# Learned estimates of DFT results for materials that may not exist (not first-principles results)

When PH<sub>4</sub>F (F-43m, #216) is calculated with ML-DFT-HSE06, the ε<sub>inf</sub> is 2.3.
We ran ML-DFT-HSE06 on the (201) surface of DyTl<sub>2</sub>Cl<sub>5</sub> (Pnma, #62) (from the bulk band edges) (remark: 4f levels left out) and found that its E<sub>vac</sub> − E<sub>VBM</sub> is 7.1 eV.